Surrogate-model predictions

Calculations on Ag<sub>2</sub>GeS<sub>3</sub>(100) on top of Ca<sub>4</sub>Bi<sub>2</sub>O(001) with ML-r2SCAN+rVV10 yield a work of separation of 1 J/m².
With ML-r2SCAN+rVV10, we obtain for Cu<sub>3</sub>Au(111) deposited on GeO<sub>2</sub>(110) (rutile type) (remark: this method failed a lab check: a work of adhesion's change between two substrates) a work of separation of 1.1 J/m².
Calculations on ZrSi<sub>2</sub>(010) on top of TaB<sub>2</sub>(0001) with ML-r2SCAN+rVV10 yield a work of separation of 5.2 J/m².
With ML-r2SCAN+rVV10, we obtain for Ta(100) on top of Nb<sub>3</sub>Se<sub>4</sub>(10-10) a work of separation of 2.3 J/m².
Calculations on SrZnO<sub>2</sub>(001) on top of CoCr<sub>2</sub>O<sub>4</sub>(111) with ML-r2SCAN+rVV10 yield a work of separation of 1.8 J/m².
With ML-r2SCAN+rVV10, we obtain for ScNiBi(110) on top of ZnCl<sub>2</sub>(010) a work of separation of 1.2 J/m².
With ML-r2SCAN+rVV10, we obtain for Pnma HfSi(001) on Ibam Ba2ZnBi2(010) (remark: this method failed a lab check: work of separation) a work of separation of 0.9 J/m².
Calculations on Ni(111) on top of Fe<sub>4</sub>N(111) with ML-r2SCAN+rVV10 yield a work of separation of 4.7 J/m².
Calculations on I23 Bi12GeO20(100) on R-3m SrCeN2(10-14) with ML-r2SCAN+rVV10 yield a work of separation of 1.2 J/m².
With ML-r2SCAN+rVV10, we obtain for Ta<sub>2</sub>N(10-10) on top of AsS<sub>2</sub>(100) (remark: this method failed a lab check: work of separation) a work of separation of 3.1 J/m².
Calculations on VNi<sub>3</sub>(101) on top of LaSeF(10-10) with ML-r2SCAN+rVV10 (remark: this method failed a lab check: work of separation) yield a work of separation of 0.9 J/m².
Calculations on LuRh<sub>2</sub>(111) on top of Ca<sub>4</sub>P<sub>2</sub>O(001) with ML-r2SCAN+rVV10 (remark: this method failed a lab check: work of separation) yield a work of separation of 2.2 J/m².
With ML-r2SCAN+rVV10, we obtain for RuSi(100) on top of Ag<sub>2</sub>GeS<sub>3</sub>(110) a work of separation of 1.8 J/m².
With ML-r2SCAN+rVV10, we obtain for Nb<sub>3</sub>B<sub>2</sub>(100) on top of Au(110) a work of separation of 3.5 J/m².
Calculations on Ir(100) on top of Nb<sub>4</sub>N<sub>5</sub>(100) with ML-r2SCAN+rVV10 yield a work of separation of 3.8 J/m².
With ML-r2SCAN+rVV10, we obtain for ZrSi<sub>2</sub>(010) on top of Sr<sub>3</sub>As<sub>4</sub>(110) (remark: this method failed a lab check: work of separation) a work of separation of 1.7 J/m².
With ML-r2SCAN+rVV10, we obtain for Ti<sub>2</sub>AlN(0001) on top of CuSe<sub>2</sub>(001) a work of separation of 4.2 J/m².
Calculations on P-6m2 LiPd(10-10) on Fd-3m ZnGa2O4(100) with ML-r2SCAN+rVV10 (remark: this method failed a lab check: work of separation) yield a work of separation of 2.3 J/m².
With ML-r2SCAN+rVV10, we obtain for Cr<sub>5</sub>B<sub>3</sub>(001) on top of Bi<sub>2</sub>SiO<sub>5</sub>(100) (remark: this method failed a lab check: work of separation) a work of separation of 4 J/m².
Calculations on Bi<sub>2</sub>O<sub>2</sub>Se(103) on top of AgCuS(010) with ML-r2SCAN+rVV10 yield a work of separation of 0.5 J/m².
With ML-r2SCAN+rVV10, we obtain for PrHg(110) on top of SrO<sub>2</sub>(001) (remark: this method failed a lab check: work of separation) a work of separation of 2.9 J/m².
With ML-r2SCAN+rVV10, we obtain for Be(10-10) on top of ZrS<sub>3</sub>(001) (remark: this method failed a lab check: work of separation) a work of separation of 1.3 J/m².
Calculations on TaIr<sub>3</sub>(110) on top of Nb<sub>3</sub>B<sub>2</sub>(110) with ML-r2SCAN+rVV10 yield a work of separation of 5.4 J/m².
Calculations on I4/m Nb5Te4(110) on P63/mmc Mg(10-10) with ML-r2SCAN+rVV10 yield a work of separation of 0.8 J/m².
With ML-r2SCAN+rVV10, we obtain for Ba<sub>2</sub>PbO<sub>4</sub>(110) on top of BaS(100) a work of separation of 0.8 J/m².
With ML-r2SCAN+rVV10, we obtain for NbIr<sub>3</sub>(100) on top of Mo(110) a work of separation of 5.8 J/m².
Calculations on Rh<sub>2</sub>P(100) on top of Cr<sub>5</sub>B<sub>3</sub>(101) with ML-r2SCAN+rVV10 yield a work of separation of 5.5 J/m².
Calculations on Cu<sub>3</sub>Au(111) deposited on scheelite-type PbWO<sub>4</sub>(001) with ML-r2SCAN+rVV10 (remark: this method failed a lab check: a work of adhesion's change between two substrates) yield a work of separation of 0.7 J/m².
With ML-r2SCAN+rVV10, we obtain for a rhombohedral RbLaS2(10-11)/tetragonal TmOI(001) stack a work of separation of 0.2 J/m².
With ML-r2SCAN+rVV10, we obtain for MgV<sub>2</sub>O<sub>6</sub>(001) on top of CdAs<sub>2</sub>(110) a work of separation of 0.7 J/m².
Calculations on SnWO<sub>4</sub>(010) on top of MgB<sub>9</sub>N(0001) with ML-r2SCAN+rVV10 yield a work of separation of 0.9 J/m².
With ML-r2SCAN+rVV10, we obtain for tetragonal YSi<sub>2</sub>(101) on top of RbLuS<sub>2</sub>(10-11) (remark: this method failed a lab check: work of separation) a work of separation of 0.8 J/m².